Within ML-r²SCAN and r²SCAN+rVV10, K2CdGa6Au4Se15S4 (space group P-1, No. 2) is found to have an optical dielectric constant of 6.54.
Within ML-HSE, TlTmMnS3 (space group Cmcm, No. 63) is found to have an optical dielectric constant of 5.98.
RbCdCl3 (space group Pm-3m) was studied in ML-r²SCAN and r²SCAN+rVV10, where its optical dielectric constant equals 3.04.
Ba4IrO6 (space group R-3c, No. 167) was studied in ML-PBEsol+U, where its optical dielectric constant equals 6.05.
Within ML-HSE, K2MnIn2O6 (space group P3m1) is found to have an optical dielectric constant of 3.76.
C4H6SnO6 (space group P2_1/c, No. 14) was studied in ML-HSE, where its optical dielectric constant equals 2.65.
Mn2ZnFe2P2O11 (space group C2/c, No. 15) was studied in ML-HSE, where its optical dielectric constant equals 3.29.
YPtSb (space group F-43m) was studied in ML-HSE, where its optical dielectric constant equals 15.6.
Ba2MgAl2As4 (space group C2/m, No. 12) was studied in ML-HSE, where its optical dielectric constant equals 9.2.
Ca2InGaSi2N6 (space group I-42d, No. 122) was studied in ML-r²SCAN, where its clamped-ion permittivity ε∞ computed with the r2SCAN functional equals 4.94.
Within ML-HSE, germanium dichloride (space group P-3m1, No. 164) is found to have an optical dielectric constant of 4.54.
Ca2PBr (space group R-3m, No. 166) was studied in ML-r²SCAN and r²SCAN+rVV10, where its optical dielectric constant equals 5.08.